In place of calculations or measurements, all entries below give a machine-learned model's estimate of what the named method would yield. Some random noise has been added.

[ML-estimated r2SCAN] The segregation energy for the PdGe/Si(111) heterointerface hosting substitutional B (remark: an idealized interface) is about -0.27 eV.
Result for the Mg_Si substitutional defect at the interface of Si(001) with an overlayer of MoN (rock salt) (remark: an idealized interface), ML-estimated r2SCAN level, interface segregation energy (lowest-energy interface site minus semiconductor bulk site): -3.13 eV.
Going by ML-estimated r2SCAN, the interfacial segregation energy (energy at the preferred interface site, taking the semiconductor interior as zero) for the Mo2B/Si(001) heterointerface hosting interstitial W (remark: an idealized interface) should be about -2.41 eV.
This section concerns the Sc_i defect in the interfacial region of Ni3Si (Cu3Au type)/SiGe(001) (remark: an idealized interface), whose interfacial dopant segregation energy in ML-estimated r2SCAN is -3.1 eV.
